spiroffite-type Co<sub>2</sub>Te<sub>3</sub>O<sub>8</sub>, (20-1) slab | ML-r2SCAN meta-GGA | IP: 4.94 eV
Si8Ge14C25 in Pnma, Al on Ge's site | ML-r2SCAN with HSE06 band edges (remark: further charges may be stable) | charge-state transition level (0/1−) referenced to the VBM: 0.24 eV